Approximate values from a learned model for real and hypothetical materials (not calculations):

Q: What does ML-HSE06 hybrid DFT give for vanadium replacing germanium in Bi12GeO20 in I23 (remark: further charges may be stable)?
A: The charge-state transition level (0/+1) referenced to the VBM is 3.08 eV.